Machine-learning estimates, not calculations

formula, space group, system, method, result
In2O3, Ia-3, "interstitially diffusing C, q = +4, bixbyite", surrogate r2SCAN, energy barrier for diffusion (excluding formation) 1.66 eV
Sc2O3, -, "0 state of the interstitial Ge atom, bixbyite", ML-predicted r2SCAN, kinetic barrier to long-range diffusion 1.05 eV